{"compound": "Cs2SrThO4", "space_group": "P2/m, no. 10", "method": "ML-HSE06", "predicted band-gap energy [eV]": 3.8}
{"compound": "AlSiS3 homobilayer", "method": "ML-r2SCAN+rVV10", "remark": "this method failed a lab check", "W_sep [J/m^2]": 0.25}